# Neural-network predictions for materials that may not exist (not simulated directly)

According to ML-DFT-HSE06, O₄PbSc₂ (Pnma, no. 62) has a predicted band gap of 3.7 eV. At the ML-DFT-HSE06 level, Ba₂Cu₂Se₅V (I4₁/amd, no. 141) shows a predicted band gap of 0.1 eV. At the ML-DFT-HSE06 level, O₃₂V₂₅ (P1, no. 1) shows a predicted band gap of 1.2 eV. At the ML-DFT-HSE06 level, CdGeO₄Rb₂ (Pca2₁, no. 29) shows a predicted band gap of 4.0 eV. According to ML-DFT-HSE06, Bi₂CaS₆Zr (C2/m, no. 12) has a predicted band gap of 2.2 eV. According to ML-QSGW, Al₂BInSb₄ (P-43m, no. 215) has a predicted band gap of 1.1 eV. According to ML-DFT-HSE06, Na2Al2Ti3O10 (I4/mmm) has a predicted band gap of 3.9 eV. At the ML-DFT-HSE06 level, CaGeMg₃N₄ (I4₁/a, no. 88) shows a predicted band gap of 3.3 eV. According to ML-DFT-HSE06, Al₂Ca₃F₂₄In₄ (C2/m, no. 12) has a predicted band gap of 7.1 eV. At the ML-DFT-HSE06 level, Bi₂KLi₂Y (P-3m1, no. 164) shows a predicted band gap of 0.5 eV. At the ML-DFT-HSE06 level, ordered InBr₀.₅Cl₀.₅ (Amm2, no. 38) shows a predicted band gap of 1.4 eV. According to ML-HSE06+D3, Zn3AsP (R-3) has a predicted band gap of 0.8 eV. At the ML-DFT-HSE06 level, Nb₇O₄₀ReRhTa₇ (P1, no. 1) shows a predicted band gap of 2.4 eV. At the ML-DFT-HSE06 level, Cl₅InPb₂ (P2₁/c, no. 14) shows a predicted band gap of 3.5 eV. At the ML-DFT-HSE06 level, C₁₆H₁₁SnOTe (P-1, no. 2) shows a predicted band gap of 2.1 eV. At the ML-G0W0 with spin-orbit coupling level, BaSr4Te5 (C2/m) shows a predicted band gap of 3.0 eV. At the ML-DFT-HSE06 level, Ga₂GeO₈SiSr (P2₁/c, no. 14) shows a predicted band gap of 5.4 eV. According to an ML model of an optimally tuned hybrid with spin-orbit coupling, Al₂S₂Se (Pmmm, no. 47) has a predicted band gap of 3.5 eV. At the ML-DD-r²SCANH with spin-orbit coupling level, Ba9LaYAg6S15 (R-3c) shows a predicted band gap of 3.4 eV. At the ML-DFT-HSE06 level, Sr2MgFeSi4O12 (P21/m) shows a predicted band gap of 3.8 eV. At the ML-DFT-HSE06 level, F₄GaH (P4₂/mnm, no. 136) shows a predicted band gap of 8.3 eV. According to ML-DFT-HSE06, BiF₂Li₅O₈P₂ (P-3, no. 147) has a predicted band gap of 5.8 eV. At the ML-HSE06 with spin-orbit coupling level, Mg₂NNbO₅Ti (Pbca, no. 61) shows a predicted band gap of 3.8 eV. According to ML-G0W0 with spin-orbit coupling, As₄Sb₄SeZn (R3m, no. 160) has a predicted band gap of 0.3 eV. According to ML-DFT-HSE06, CaFeO₃₂Zn₃₀ (Fddd, no. 70) has a predicted band gap of 1.1 eV. At the ML-DFT-HSE06 level, CH₈BLiSb₂O (C2/c, no. 15) shows a predicted band gap of 3.6 eV. According to ML-DFT-HSE06, C₅H₆ClCrNO₃ (Cc, no. 9) has a predicted band gap of 4.3 eV. At the ML-DFT-HSE06 level, As₇GeMg₁₅P₂₃Sn₁₄ (C2, no. 5) shows a predicted band gap of 1.9 eV. According to ML-DFT-HSE06, KNbO₈V₂ (Cm, no. 8) has a predicted band gap of 3.7 eV. At the ML-DFT-HSE06 level, NaTa(BO3)2 (R-3) shows a predicted band gap of 5.6 eV. According to ML-DFT-HSE06, AlFeMoO₆ (P4₂nm, no. 102) has a predicted band gap of 2.2 eV. According to ML-DFT-HSE06, B₄Ba₇Te₁₃ (C2/c, no. 15) has a predicted band gap of 1.9 eV.